ML estimates for possibly hypothetical materials

Sr3GeO5 (space group P4/ncc) / ML-r2SCAN / mean linear thermal expansion at 300 K: 12 ppm/K
Ba3Fe4O9 (space group R-3) / ML-r2SCAN / mean linear thermal expansion at 300 K: 12 ppm/K
YIrRhGa2 (space group I-4m2) / ML-r²SCAN, quasi-harmonic to first order / mean linear thermal expansion at 300 K by r2SCAN: 9 10⁻⁶/K
PdW3 (space group Fm-3m) / ML-r2SCAN / mean linear thermal expansion at 300 K: 6 ppm/K
NaAl2AsSe2 (space group I-4m2) / ML-r2SCAN / mean linear thermal expansion at 300 K: 9 ppm/K
SnGeSi2 (space group Cmcm) / ML-r²SCAN, quasi-harmonic to first order / mean linear thermal expansion at 300 K by r2SCAN: 5 10⁻⁶/K
La4CuIn12 (space group Im-3m) / ML-r2SCAN / mean linear thermal expansion at 300 K: 17 ppm/K
CaCr3Ir (space group Pm-3m) / ML-r2SCAN / mean linear thermal expansion at 300 K: 11 ppm/K
Ti3Ta (space group Pm-3n) / ML-r2SCAN / mean linear thermal expansion at 300 K: 7 ppm/K
Cu2GeO4 (space group I4_1/amd) / ML-r2SCAN / mean linear thermal expansion at 300 K: 9 ppm/K
Ni5Al4Ge (space group P6_3/mmc) / ML-r²SCAN, quasi-harmonic to first order / mean linear thermal expansion at 300 K by r2SCAN: 11 10⁻⁶/K
Ca5Mg3B3Ir7 (space group I4/mcm) / ML-r²SCAN, quasi-harmonic to first order / mean linear thermal expansion at 300 K by r2SCAN: 10 10⁻⁶/K